Estimates, from a fitted model

Columns: ML-estimated formation energy [eV/atom]; ML-estimated bulk modulus [GPa]; ML-estimated volume per atom [Å³ per atom]; ML-estimated thermal conductivity [W/(m K)]
Si7Ti3 (space group Im-3m): -0.54 150 14.1 42.7
I4Mn2Si: -0.60 17 33 0.71
SrH3SbO5: -1.79 62 10.9 1.76
NdB2: -0.59 140 13.1 29.7
Co2SbHO5: -1.43 120 10.5 4.50
Ce3Nd5: -0.05 28 34 8.3
Ni0.4Cu0.6O: -0.98 130 9.7 7.1
Ir4Gd3: -0.71 140 19.8 10.7
Tl2WF6: -2.32 25 17.3 1.12
Os2Pt (space group Fd-3m): 0.09 360 14.3 56
AlTeO4: -2.11 120 11.2 6.3
Ni0.14Zn0.86O: -1.73 150 11.6 10.7
gallium monoxide (GaO): -1.99 100 14.7 20.1
I3F: -0.51 10 36 0.73
Ag2S7O22 (space group C2/c): -1.17 23 13.6 1.98
CrZnI5: -0.61 15 36 0.85